Estimates for ideal, clean interfaces

formula & theory & remark & work of separation [J/m2] \\
\hline
I-42d CuInSe2(110) on I41/amd CaCrO4(101) & ML-predicted r²SCAN+rVV10 & - & 0.54 \\
film of anti-ThCr2Si2-type La$_2$BiO$_2$(103) on hexagonal Pt$_2$Ge(10$\bar{1}$0) & ML-predicted r²SCAN+rVV10 & - & 1.71 \\
film of orthorhombic Nb$_5$B$_6$(010) on monoclinic Ag$_2$SiS$_3$(001) & ML-predicted r²SCAN+rVV10 & this method failed a lab check: work of separation & 2.12 \\
film of ZrSi2-type HfGe$_2$(001) on C49 ZrSi$_2$(010) & ML-predicted r²SCAN+rVV10 & - & 2.64 \\
film of B2 VTc(110) on trigonal Ta$_2$C(01$\bar{1}$1) & ML-predicted r²SCAN+rVV10 & - & 4.62 \\
film of WC-type MoP(0001) on Pu2C3-type Y$_2$C$_3$(100) & ML-predicted r²SCAN+rVV10 & - & 3.15 \\
film of cubic Li$_2$Se(110) on orthorhombic LaYO$_3$(110) & ML-predicted r²SCAN+rVV10 & - & 0.75 \\
film of tetragonal MnGa(001) on fcc Ni(111) & ML-predicted r²SCAN+rVV10 & - & 4.48 \\
P-3m1 CaMg2As2(10-11) on Pnma Sr2Sn(001) & ML-predicted r²SCAN+rVV10 & - & 0.75 \\
Pm-3m TiRu(110) on C2/c Cu6Sn5(001) & ML-predicted r²SCAN+rVV10 & - & 3.01 \\
P4/mmm NbRu(101) on P42/nmc ZrO2(100) & ML-predicted r²SCAN+rVV10 & this method failed a lab check: work of separation & 2.29 \\
film of cubic GaSb(111)B on trigonal CaCd$_2$As$_2$(0001) & ML-predicted r²SCAN+rVV10 & - & 0.9 \\
Fd-3m Si(110) on Fd-3m ZnAl2O4(100) & ML-predicted r²SCAN+rVV10 & - & 2.86 \\
film of tetragonal InGaAs$_2$(100) [zincblende (110)] on tetragonal Cu$_2$ZnSiTe$_4$(110) & ML-predicted r²SCAN+rVV10 & - & 0.75 \\
Pm-3m HoRh(111) on F-43m AlAs(110) & ML-predicted r²SCAN+rVV10 & this method failed a lab check: work of separation & 2.36 \\
P63/mmc Al5C3N(0001) on I41/amd LuPO4(110) & ML-predicted r²SCAN+rVV10 & - & 1 \\
film of orthorhombic Ca$_2$Ge(001) on monoclinic Ga$_4$GeO$_8$(001) & ML-predicted r²SCAN+rVV10 & - & 1.69 \\
film of bcc Ta(111) on monoclinic Gd$_3$BiO$_3$(100) & ML-predicted r²SCAN+rVV10 & this method failed a lab check: work of separation & 2.98 \\
film of hexagonal MoC(11$\bar{2}$0) on cubic LiBr(100) & ML-predicted r²SCAN+rVV10 & this method failed a lab check: work of separation & 0.67 \\
film of cubic Co$_2$MnSi(110) on trigonal MgAl$_2$C$_2$(10$\bar{1}$1) & ML-predicted r²SCAN+rVV10 & this method failed a lab check: work of separation & 1.83 \\
Fd-3m NdPt2(110) on Fm-3m Pt(111) & ML-predicted r²SCAN+rVV10 & - & 3.78 \\
I-42m Cu2CdSnTe4(001) on F-43m ZnTe(110) & ML-predicted r²SCAN+rVV10 & - & 0.27 \\
film of tetragonal V$_3$B$_2$(100) on antifluorite K$_2$Te(110) & ML-predicted r²SCAN+rVV10 & this method failed a lab check: work of separation & 0.98 \\
Pm-3m LaPb3(111) on Fm-3m Rb2PbCl6(111) & ML-predicted r²SCAN+rVV10 & this method failed a lab check: work of separation & 1.62 \\
P4/mmm CoPt(101) on Pm-3n W(111) & ML-predicted r²SCAN+rVV10 & - & 4.97 \\
film of tetragonal AlInP$_2$(100) [zincblende (110)] on orthorhombic HfGeTe$_4$(010) & ML-predicted r²SCAN+rVV10 & - & 0.37 \\
film of L12 CuAu$_3$(111) on cubic YH$_2$(111) & ML-predicted r²SCAN+rVV10 & - & 2.13 \\
Rh(001) on Al-ended Ti2AlC(0001) (211 MAX structure) & ML-predicted r²SCAN+rVV10 & this method has passed no lab check, and failed one on pairs that react & 5.66 \\
film of cubic Mg$_3$NF$_3$(100) on rhombohedral RbLuSe$_2$(0001) & ML-predicted r²SCAN+rVV10 & - & 0.22 \\
film of HfO$_2$(001) [Pbca] on ε-ZnO$_2$H$_2$(101) & ML-predicted r²SCAN+rVV10 & - & 1.25 \\
TiAl(101)/PtCoO$_2$(11$\bar{2}$0) (delafossite type) stack & ML-predicted r²SCAN+rVV10 & this method has passed no lab check, and failed one on pairs that react & 4.02 \\
film of FeB-type ZrGe(010) on tetragonal RuIn$_3$(001) & ML-predicted r²SCAN+rVV10 & this method failed a lab check: work of separation & 1.94 \\